These calculated values have been blurred a little, so none is exact

monoclinic HfO2 (P21/c), silicon replacing a hafnium atom next to an extra, interstitial fluorine atom
functional: approximate HSE06
remark: Si_Hf–F_i(+2) can rearrange into a lower defect; the host may rearrange around Si_Hf–F_i(0); Si_Hf–F_i can rearrange into a lower defect; the host may rearrange around Si_Hf–F_i(+2)
+2/0 ionization level above the VBM: -0.19 eV